Surrogate-model predictions

{"compound": "alpha-alumina", "space_group": "R-3c, #167", "system": "Hf(Al)-Cl(i) pair", "method": "ML-estimated HSE06", "binding energy E_b for Hf(Al)• + Cl(i)× ⇌ (Hf(Al)–Cl(i))• (positive means attraction) [eV]": 0.64}
{"compound": "3C-SiC", "space_group": "F-43m", "system": "vacancy of C next to interstitial Na", "method": "ML-estimated HSE06", "binding energy E_b for E_F at the CBM (positive means attraction) [eV]": 1.33}
{"compound": "indium phosphide", "system": "diffusion of interstitial Mo, charge state +3", "method": "ML-predicted HSE06", "migration barrier [eV]": 1.83}
{"compound": "wurtzite ZnO", "space_group": "P63mc", "system": "As on Zn's site next to In on Zn's site", "method": "estimated HSE06", "remark": "shallow levels aren't counted", "E(3+/2+) - E_VBM [eV]": 0.92}
{"compound": "monoclinic hafnium oxide", "space_group": "P2_1/c, #14", "system": "N(O)-P(O) pair", "method": "ML-HSE06", "binding energy E_b for N(O)′ + P(O)••• ⇌ (N(O)–P(O))•• (positive means attraction) [eV]": 2.59}
{"compound": "monoclinic ZrO2", "space_group": "P21/c", "system": "Cd on Zr's site next to Nb on Zr's site", "method": "ML-HSE06", "binding energy E_b for Cd(Zr)′′ + Nb(Zr)• ⇌ (Cd(Zr)–Nb(Zr))′ (positive means attraction) [eV]": 0.6}
{"compound": "rutile titanium dioxide", "system": "Ga(Ti)-Y(Ti) pair", "method": "surrogate HSE06", "remark": "shallow levels aren't counted", "E(0/2-) - E_VBM [eV]": 0.64}
{"compound": "beta-silicon nitride", "system": "Sn-for-Si substitution adjacent to the vanadium interstitial", "method": "ML-predicted HSE06", "binding energy E_b for Sn(Si)′′ + vanadium(i)′ ⇌ (Sn(Si)–vanadium(i))′′′ (positive means attraction) [eV]": 0.32}
{"compound": "bixbyite indium oxide", "space_group": "Ia-3, #206", "system": "Zn(In)-Ni(i) pair", "method": "ML-predicted HSE06", "binding energy E_b for neutral pair from neutral constituents (positive means attraction) [eV]": 2.67}
{"compound": "gallium nitride", "system": "Na(Ga)-Te(N) pair", "method": "ML-HSE06", "remark": "shallow levels aren't counted", "E(+/0) - E_VBM [eV]": 1}
{"compound": "wurtzite BeO", "space_group": "P63mc", "system": "interstitial C next to interstitial N", "method": "estimated HSE06", "binding energy E_b for C(i)• + N(i)× ⇌ (C(i)–N(i))• (positive means attraction) [eV]": 3.88}
{"compound": "diamond cubic Si", "space_group": "Fd-3m", "system": "Pd on Si's site next to Se on Si's site", "method": "ML-HSE06", "remark": "shallow levels aren't counted", "E(+/0) - E_VBM [eV]": 0.71}
{"compound": "low quartz (silica)", "system": "Ga(O)-Y(Si) pair", "method": "estimated HSE06", "remark": "shallow levels aren't counted", "E_CBM - E(2+/+) [eV]": 5.38}
{"compound": "aluminum nitride", "system": "Lu(Al)-Ti(Al) pair", "method": "surrogate HSE06", "binding energy E_b for neutral pair from neutral constituents (positive means attraction) [eV]": 0.15}
{"compound": "cubic SiGe", "space_group": "F-43m, #216", "system": "diffusion of interstitial vanadium, ordered zinc-blende, charge state +1", "method": "ML-HSE06", "migration barrier [eV]": 1.16}
{"compound": "gallium arsenide", "system": "Nb(Ga)-H(i) pair", "method": "estimated HSE06", "binding energy E_b for neutral pair from neutral constituents (positive means attraction) [eV]": 1.23}